These notes report only estimates from a machine-learned model of what the named methods would give, not calculations or measurements. Some random noise has been added.

For a vacancy of Se next to Ti on Zn's site in zinc-blende ZnSe (F-43m), the binding energy Eb (positive = bound) for neutral pair from neutral constituents at the ML-HSE06 level of theory is 0.9 eV.
Our ML-HSE06 estimate of the binding energy (neutral defects, energy cost of separating the pair) for the Bi–H complex (Bi$_{\mathrm{As}}$–H$_{\mathrm{i}}$) in CuAu-type In$_{0.5}$Ga$_{0.5}$As (ordered alloy) is about 0.6 eV.
For the (Vac_{O}–Ru_{Y}) defect complex in cubic Y2O3, the ML-HSE06 binding energy Eb (isolated defects minus complex) for neutral defects is 1.25 eV.
The ML-HSE06 prediction for the pair binding energy (energy cost of separating the pair) for neutral defects of the (Ptᵢ + Agᵢ) complex in silicon is about 0.9 eV.
This section concerns the Znᵢ–Sb_Te pair in CdTe (cadmium telluride), whose binding energy (positive if they attract) (between neutral defects) in ML-HSE06 is about 1.41 eV.
Result for the Al3Sc(111)/WSi2(001) junction incorporating a sheet density of 1.3e15 F atoms per cm² (remark: this method has passed no lab check, and failed one on pairs that react), ML-r2SCAN+rVV10 level, work of adhesion (energy per area to part the interface into relaxed surfaces, leaving the impurity where the energy is lower): 0.5 J/m^2.
Next is interstitial Nb next to interstitial Sc in wurtzite ZnO (P63mc), where ML-HSE06 puts the pair binding energy for neutral defects (isolated defects minus complex) at 0.05 eV.
In ML-HSE06, the binding energy (positive if they attract) (between neutral defects) associated with the H–Sb complex (H_i–Sb_Be) in wurtzite beryllia is 0.8 eV.
Our ML-r2SCAN estimate of the segregation energy for a single F interstitial at the interface between Nb (bcc) and Si(110) (remark: an idealized interface) is -1.4 eV.
The pairing energy (positive = bound) for neutral defects that ML-HSE06 assigns to a complex of a substitutional niobium impurity and a substitutional fluorine impurity (NbGe–FGe) in Ge is 2.0 eV.
Using ML-r2SCAN, we find that the segregation energy (dopant energy at the best interface site minus that inside the semiconductor) for Zr at an interstitial site at the plane of contact between VNi2 (relaxed from COD 1523674) and Ge(001) (remark: an idealized interface) is -2.0 eV.
